Typical value at room temperature, ML-estimated shear modulus of Fe<sub>2</sub>ScF<sub>8.28</sub>I<sub>0.72</sub>: 15.8 GPa
Typical value at room temperature, ML-estimated shear modulus of HoNbS<sub>4</sub>: 29.7 GPa